Sr5O4Se [P31m] / ML-r²SCAN+rVV10 (remark: without LO-TO splitting) / ω_max(Γ): 431 cm-1
junction between In₀.₅Ga₀.₅As₀.₆₈₇₅Sb₀.₃₁₂₅ and indium antimonide on CdSe(110) / ML-HSE06 with spin–orbit coupling (remark: this method failed a lab check) / conduction-band offset (second layer minus the first layer): 0.6 eV
cubic cobalt monosilicide (110)/cubic ErNiSb(110) junction / ML-r²SCAN+rVV10 (remark: this method failed a lab check) / separation work: 2.6 J/m²
bilayer NiC4F2H8Se4 / ML-r²SCAN+rVV10 (remark: this method failed a lab check) / interfacial work of separation: 0.25 J/m²
Rb₃ScS₃ [C2/m] / ML-r²SCAN+rVV10 / E_form: -1.7 eV/atom
SrO₃ [Aea2] / ML-r2SCAN meta-GGA / modulus of rigidity: 23 GPa
Rb2HfI6 [Fm-3m] / ML-r²SCAN+rVV10 / conduction-band effective mass: 1.2 m_0
Mg₂SnSiN₄ [Pmn2₁], Sn vacancy / ML-r²SCAN with HSE06 band edges (remark: further charges may be stable) / (0/−1) defect level above the top of the valence band: 2.1 eV
1L-α-In₂Se₃ (tetrahedral indium down) contacted by aluminum(110) / ML-r²SCAN+rVV10 with HSE06 band edges (remark: this method failed a lab check) / n-SBH: 0.2 eV
Rb₂PtCl₆ [Fm3̄m], substitutional Ru impurity at the Pt site / ML-HSE06 hybrid DFT (remark: further charges may be stable) / (0/−1) defect level above the top of the valence band: 2.3 eV
P2Te3 [P-1] / ML-r2SCAN meta-GGA / electronic part of the relative permittivity at the r²SCAN level: 10
Os₂Si₃ [Pbcn], substitutional P impurity at the Si site / ML-HSE06 hybrid DFT (remark: further charges may be stable) / (+1/0) defect level above the top of the valence band: 1.4 eV